| Formula | Method | Interfacial energy [J m⁻²] |
|---|---|---|
| 6H-SiC(0001) with a Mg2Er overlayer | ML-r²SCAN | 0.95 |